Machine-learning estimates, not calculations

| Compound | Functional | Remark | Interface separation energy [J/m²] |
|---|---|---|---|
| tetragonal Zr2Si(001)/cubic V3Ge(100) | ML-r2SCAN+rVV10 | - | 4.23 |
| hexagonal GaS(0001)/tetragonal LuVO4(100) | ML-r2SCAN+rVV10 | - | 0.33 |
| tetragonal MoSi2(001)/trigonal MgCl2(0001) | ML-r2SCAN+rVV10 | this method failed a lab check: work of separation | 0.3 |
| hexagonal Sc2O2S(0001)/cubic ZnTe(110) | ML-r2SCAN+rVV10 | - | 0.22 |